Estimates from a network trained on simulations for real and hypothetical materials (not first-principles results):

When Li at the Cd position in C26H32Cd2N6O12 (space group No. 2) (in the growth limit that most favours this defect) is calculated with ML-r²SCAN with HSE06 band edges (remark: further charges may be stable), the formation energy with Fermi level in mid gap is 0.71 eV.

We ran ML-r²SCAN on Sm2Mg2O3S2 (space group P-6) (remark: 4f levels left out) and found that its predicted band gap is 3.21 eV.

When interstitial H in AgCu3I4 (space group No. 121) is calculated with an ML model of the study of a defect (r²SCAN, against HSE06's band edges) (remark: further charges may be stable), the defect's formation energy in mid-gap, under the growth that favours it is 1.48 eV.

When RbTa3O8 (space group No. 14) is calculated with ML-r²SCAN, quasi-harmonic to first order, the mean linear thermal expansion at 300 K by r2SCAN is 7.9 10⁻⁶/K.

When the (010) facet of YSeF (yttrium selenide fluoride) (space group No. 63) is calculated with ML-r²SCAN, the ionization energy is 5.56 eV.

When BaSc11Ag (space group No. 12) is calculated with ML-r²SCAN, the bulk modulus is 45.5 GPa.

When Pd8In2Sn (space group No. 12) is calculated with ML-r²SCAN, the bulk modulus is 153 GPa.

We ran ML-r²SCAN on a V3Pd/6H-SiC(0001) Schottky contact and found that its interface energy is 1.44 J/m².

We ran ML-r²SCAN+rVV10 on RbNpSbBr9 (space group No. 148) and found that its hole mass is 12.0 m_e.

We ran ML-r²SCAN+U on BNbF6 (space group No. 2) (temperature: 300 K) and found that its isotopically pure lattice thermal conductivity is 2.14 W/(m K).

We ran ML-r²SCAN on a-Pt-B-Hf (23 at.% B and 8 at.% Hf, balance Pt) (remark: a learned potential made the glass) and found that its formation energy is -0.46 eV/atom.

When BiOBr monolayer in contact with graphite is calculated with ML-r²SCAN+rVV10 with HSE06 band edges (remark: this method failed a lab check), the electron barrier is -0.17 eV.

We ran ML-HSE06 on ScAgS2 (space group No. 14) and found that its electronic permittivity is 7.54.

When C2/c Ba2ZnO3(001) contacted by P63/mmc Be(10-11) is calculated with ML-r²SCAN+rVV10 with HSE06 band edges (remark: this method failed a lab check), the electron barrier is 1.21 eV.

We ran ML-r²SCAN+rVV10 with HSE06 band edges on Pnma SrH2(100)/C2/c Li3TaO4(001) and found that its valence offset (film less substrate) is 1.96 eV.

We ran ML-r²SCAN with HSE06 band edges on a Bi vacancy defect in Bi5O7(PO3) (space group No. 14) (remark: further charges may be stable) and found that its transition level above valence band (+1/0) is 1.09 eV.

We ran ML-HSE06 + SOC on Al0.875Ga0.125As/In0.6875Ga0.3125P on GaAs(110) (remark: this method failed a lab check) and found that its electron barrier from the first layer into the second is -0.16 eV.

When amorphous Si57Fe28Y15 oxide is calculated with ML-r²SCAN+rVV10 (remark: a learned potential made the glass), the density is 3.34 g/cm³.

When Rb3Si(NO3)F6 (space group No. 194) is calculated with ML-r²SCAN, the mean electron mass is 9.9 m_e.

We ran an ML model of the study of adsorption in HSE06 (starting from r²SCAN's structures) on the (001) surface of Zr2NbMo2 (space group I4/mmm) and found that its adsorption energy of O by HSE06 is -2.53 eV.

We ran ML-HSE06 on Rb2Zn3Si3O10 (space group P-1) and found that its energy of formation is -2.34 eV/atom.

When Ti5ScMg4 (space group Cmmm) is calculated with ML-r²SCAN, the plasma frequency is 2.20 eV.

When non-crystalline silicon phosphorus niobium oxide (Si0.55P0.27Nb0.18O2.225) is calculated with ML-r²SCAN+rVV10 (remark: a learned potential made the glass), the density is 2.69 g/cm³.

When ThIn2Cd (110) (space group No. 225) is calculated with ML-r²SCAN, the surface energy is 0.93 J/m2.

We ran ML-r²SCAN on InAl2P3 (space group No. 44) and found that its electronic permittivity by r2SCAN is 8.0.

When Sr2CaSb2 (010) (space group No. 72) is calculated with ML-r²SCAN+rVV10, the ionization energy is 3.53 eV.

We ran ML-r²SCAN+rVV10 with HSE06 band edges on Rh(111) on ZnTiO3(0001) (ilmenite structure) and found that its electron barrier is 2.24 eV.

We ran ML-r²SCAN with HSE06 band edges on Co on Li's site in Li4UO5 (space group I4/m) (remark: further charges may be stable) and found that its transition level above valence band (+1/0) is 2.80 eV.

We ran ML-PBEsol on VOs3B8 (space group No. 194) and found that its phonon-limited resistivity at 300 K is 9.3 μΩ cm.

When ThCo4As2 (211) (space group No. 136) is calculated with ML-RPBE, the adsorption energy of CH3 by RPBE is 0.49 eV.

We ran ML-r²SCAN on Ta2LaBi (space group No. 129) and found that its shear modulus is 26.6 GPa.

We ran ML-r²SCAN on SrPdSi3 (space group I4mm) and found that its phonon-limited resistivity at 300 K is 21.8 μΩ cm.